ML estimates for real and hypothetical materials:

TlMoO4 [P43212]; ML-DFT (r2SCAN) (remark: without LO-TO splitting); highest zone-center phonon 939 cm⁻¹
CeTaIn2Pd4Au4 [C2/m]; ML-DFT (r2SCAN); predicted band gap 0.00 eV
Mg2Cu [Fddd], (0 0 1) face; ML-DFT (r2SCAN); surface energy 1.05 J/m²
monolayer MoTe2 on TaSe2; ML-r²SCAN+rVV10; unrelaxed work of separation 0.34 J/m²